Surrogate-model predictions for materials that may not exist:

ML-r2SCAN+rVV10 run on Ag2SnSbS4 [Pmn21] finished: plasma frequency ωp = 2.38 eV
ML-DFT-r2SCAN run on Ca2Mg2Zn2B3As4N3 [P321] finished: rigidity modulus = 42.8 GPa
ML-r2SCAN+rVV10 with HSE06 band edges run on Be(0001) on top of LiYF4(112) finished: n-type Schottky barrier = 4.37 eV
ML-DFT-HSE06 run on Ba3Ni2O5(001) surface [P21212], from the bulk band edges finished: E_vac − E_VBM = 3.71 eV
ML-DFT-r2SCAN run on a-HfSiO4 covered by Pd3Ni (remark: a learned potential made the glass) finished: unrelaxed work of separation = 0.84 J/m2
ML-r2SCAN with hybrid band edges run on a-AlPO4–Si interface (remark: a learned potential made the glass; this method failed a lab check) finished: CBO (AlPO4 relative to Si) = 3.04 eV
ML-r2SCAN+rVV10 with HSE06 band edges run on Fm-3m CaF2(110) on F-43m InAs(111)A finished: valence band offset Ev(CaF2) − Ev(InAs) = -5.72 eV
ML-DFT-r2SCAN run on lithium disulfide (LiS) [Cmcm], (310) surface finished: surface energy per unit area = 0.33 J/m2
ML-r2SCAN on a learned potential's paths run on nickel germanate (Ni2GeO4) [Imma], migration of the Ni vacancy, path: the easiest finished: migration energy ΔEm = 0.64 eV
ML-DFT-r2SCAN run on CuBiSnSe4 [I-4], (100) surface, from the bulk band edges finished: E_vac − E_VBM = 5.45 eV
ML-r2SCAN+rVV10 with HSE06 band edges run on Bi2SiO5(100)/LiRhO2(10-14) interface finished: valence band offset Ev(Bi2SiO5) − Ev(LiRhO2) = -1.52 eV
ML-r2SCAN+rVV10 run on Ba2CaP2 [Ibam] finished: average electron effective mass = 0.49 m₀